These calculated values have been blurred a little, so none is exact

Calculations on the nearest-neighbour configuration of the Mg-on-Hf substitution and Ba at a site normally held by Hf in monoclinic HfO2 with approximate HSE06 yield a binding energy at E_F = mid-gap of 0.09 eV.